Estimates, from a fitted model

Columns: ML-estimated linear thermal expansion coefficient [×10⁻⁶ K⁻¹]; ML-estimated ΔH_f [eV/at.]
CeNi13: 12 -0.14
Ca2GeS4: 11 -1.6
CaCoHO3: 12 -1.9
CrPbSe4: 12 -0.44
Pr0.75Nd0.25: 12 -0.07
Cu2Ge2Y: 14 -0.54
SnLi4: 32 -0.42
Sr2CuN2: 16 -0.61
cubic Pb0.97Mg0.03Te (space group Fm-3m): 20 -0.38
Hf6Al5Cr4C5: 9 -0.57
Sr0.99Ca0.01As2O6: 9 -2.1
MnCd3Se4O12: 14 -1.3
Pb0.93Cd0.07Te: 20 -0.36
Cr3Al: 11 -0.15
Pr2FeIrO6: 8 -2.6
orthorhombic Pt0.94Ge0.06Sr0.94S2 (space group Imma): 13 -1.3
Mn0.78Mg0.22O: 12 -2.3
Li6Zn3Co4O12: 14 -1.8
Fe8F: 13 -0.28
Ga4SiO8: 5.7 -2.5
Be3Fe2Si6O18: 2.3 -2.9
Ca3Ti3Al2O12: 9 -3.4
Ag0.9Ga0.1: 20 -0.02
Al4Sn3O12: 5.9 -2.7
Ca4ZnRe2O12: 12 -2.5
MnCr6Cd3O13: 5.3 -2.1
AgH: 25 0.19
RhCd2: 13 -0.20
Fe0.2Co0.8Ag0.98O2: 7.3 -1.0
tetragonal Nb4.77Te1.6Se2.4 (space group I4/m): 11 -0.64
Yb1.94B0.06O3: 8 -3.7
ZnS0.06Se0.94: 8 -0.9